Predictions of a model fitted to DFT for materials that may not exist (not calculations)

| compound | space group | method | remark | result |
|---|---|---|---|---|
| film of orthorhombic LaYO3(100) on monoclinic Al2O3(100) | - | ML-r2SCAN+rVV10 with HSE06 band edges | - | valence band offset Ev(LaYO3) − Ev(Al2O3) 0.3 eV |
| HfWO4 | Pmc21 | ML-r2SCAN+U | - | predicted band gap 1.3 eV |
| amorphous 47.9TiO2·19.2Ta2O5·17.8Nb2O5·15.1SiO2 | - | ML-r2SCAN+rVV10 | a learned potential made the glass | energy of formation -3.0 eV atom⁻¹ |
| Sr4Ga6O12Se | P-4m2 | ML-DFT (r2SCAN) | - | G 30 GPa |
| bilayer AlO(OH) | - | ML-r2SCAN+rVV10 | this method failed a lab check | work of separation W_sep 0.93 J m⁻² |
| bilayer VMoS4 | - | ML-r2SCAN+rVV10 | this method failed a lab check | work of separation W_sep 0.37 J m⁻² |
| CsPrS2 | R-3m | ML-r2SCAN+rVV10 | - | average LTC at 300 K excluding isotope scattering, from r2SCAN Boltzmann transport calculations 3 W/mK |
| Na9Fe3P2N4 | P21/c | ML-r2SCAN and HSE06 | - | electronic contribution to the dielectric constant 5.7 |